Machine-learning estimates, not calculations

estimated HSE06 predicts that a complex of Bi at a site normally held by C and a single Cl atom replacing C at nearest-neighbour separation in 4H-SiC in P63mc (remark: shallow levels aren't counted) has a (+4/+3) level measured from the valence band maximum of 1.32 eV.

ML-estimated HSE06 gives Li on Sc's site next to a vacancy of Sc in cubic Sc2O3 in Ia-3 (remark: shallow levels aren't counted) a transition level above valence band (-1/-2) of 1.8 eV.